crystal	space group	functional	remark	result
Y3Zr3LiTe2	P-62m	ML-DFT-r2SCAN	-	R at λ = 450 nm 46 %
Y4TiSr5	P1	ML-r²SCAN+rVV10	-	cohesive energy Ec 3.0 eV/atom
SrAg2ZnIn	Imm2	ML-DFT-r2SCAN	-	real part ε1 of the complex permittivity for 633 nm light -16
Al18.6Zr9.9La5.3Y4.2O62 glass	-	ML-r²SCAN+rVV10	a learned potential made the glass	average cation coordination number 5.6
Y2MnS4	Cmc21	ML-DFT-r2SCAN	-	maximum piezoelectric strain constant in shear 13 pC/N
YCu2P2	P-3m1	ML-DFT-r2SCAN	-	mean-field ordering temperature 64 K
Cs3La2S	P-62m	ML-r²SCAN+rVV10	-	reflectivity at the dip wavelength 25 %
Sc5Pt4Hg	P-421m	ML-DFT-r2SCAN	-	ε″ (interband, 0.75 eV) 28